Surrogate-model predictions

rock-salt TbAs (100) deposited on sulvanite-type Cu$_3$TaTe$_4$ (100) / ML-estimated r2SCAN+rVV10 (remark: this method failed a lab check: work of separation) / work of separation: 0.8 J/m²